Estimates, from a fitted model

compound | ML-estimated bulk modulus [GPa]
Cu(ClO$_{3}$)$_{2}$ | 18.8
PrFeAg$_{2}$W$_{2}$O$_{10}$ | 122
SnMoO$_{4}$ | 200
TbFeGe$_{2}$O$_{7}$ | 134
MoPd | 237
GeNb2O7 | 120
FeTa$_{2}$ | 225
Er$_{2}$Cu$_{2}$Se$_{5}$ | 58
Zr3GeC2 | 177
Cr$_{0.6}$Ru$_{0.4}$O$_{2}$ | 233
MnAl$_{0.94}$Ga$_{0.06}$Cu$_{2}$ | 110
Ni$_{2}$SiS$_{4}$ | 86
Cr$_{1.94}$Os$_{0.06}$GaC | 191
TbFe2B2C | 174
Mg2Fe2O5 | 170
NdTa$_{4}$Fe | 146
Sc$_{0.26}$Zr$_{0.74}$F$_{3.5}$ | 69
Na$_{2}$MgSO$_{5}$ | 61
Re$_{3}$Bi | 179
TaSbCr$_{2}$S$_{8}$ | 45.1
Mn$_{0.98}$Mg$_{0.02}$NiAs | 101
ZnSbO$_{4}$ | 183
Ce$_{4}$Ga$_{17}$Pt | 85
NaLiO | 62
CF$_{3}$ | 6.6
Au$_{0.06}$Pd$_{0.94}$Te$_{2}$ | 64
BeTcSe$_{3}$ | 48.5
HoBi$_{12}$P$_{6}$Ru$_{4}$Rh$_{2}$ | 90
La$_{0.05}$Ca$_{0.95}$Co$_{2}$ | 88
V0.55Sc0.45O2 | 164
Rb$_{4}$Fe$_{6}$Ge$_{3}$P$_{4}$S$_{27}$ | 26.3
Sr$_{2}$P | 36.8